Rb2ZnSbH in P21/m / ML-DFT (r2SCAN) / shear modulus G: 9.3 GPa
Ta8SbSe in Pmma, no. 51 / ML-DFT (r2SCAN) / shear modulus G: 39.7 GPa